As dissolved in Ni at 450 K was studied in ML-r²SCAN, where its grain-boundary segregation free energy ΔG_seg equals -0.66 eV.

Within ML-r²SCAN, In dissolved in Ta at 900 K is found to have a grain-boundary segregation free energy ΔG_seg of -0.34 eV.

Sn dissolved in Mo at 600 K was studied in ML-r²SCAN, where its grain-boundary segregation free energy ΔG_seg equals -0.92 eV.

Within ML-r²SCAN, Ba dissolved in Al at 400 K is found to have a grain-boundary segregation free energy ΔG_seg of -2.27 eV.

In dissolved in Ta at 550 K was studied in ML-r²SCAN, where its grain-boundary segregation free energy ΔG_seg equals -0.36 eV.

Within ML-r²SCAN, Li dissolved in Au at 700 K is found to have a grain-boundary segregation free energy ΔG_seg of -0.08 eV.

Ir dissolved in Ru at 550 K was studied in ML-r²SCAN, where its grain-boundary segregation free energy ΔG_seg equals -0.16 eV.

Ti dissolved in Cu at 800 K was studied in ML-r²SCAN, where its grain-boundary segregation free energy ΔG_seg equals -0.42 eV.

I dissolved in Au at 600 K was studied in ML-r²SCAN, where its grain-boundary segregation free energy ΔG_seg equals -0.69 eV.

Within ML-r²SCAN, Mo dissolved in Ru at 600 K is found to have a grain-boundary segregation free energy ΔG_seg of -0.15 eV.

P dissolved in Mo at 400 K was studied in ML-r²SCAN, where its grain-boundary segregation free energy ΔG_seg equals -1.84 eV.

Y in Ta at 800 K was studied in ML-r²SCAN, where its grain-boundary segregation free energy ΔG_seg equals -0.93 eV.

S in Cu at 650 K was studied in ML-r²SCAN, where its grain-boundary segregation free energy ΔG_seg equals -0.97 eV.

Within ML-r²SCAN, Sb dissolved in Ag at 450 K is found to have a grain-boundary segregation free energy ΔG_seg of -0.19 eV.

In in Au at 450 K was studied in ML-r²SCAN, where its grain-boundary segregation free energy ΔG_seg equals -0.27 eV.

Within ML-r²SCAN, Sn dissolved in Cu at 600 K is found to have a grain-boundary segregation free energy ΔG_seg of -0.61 eV.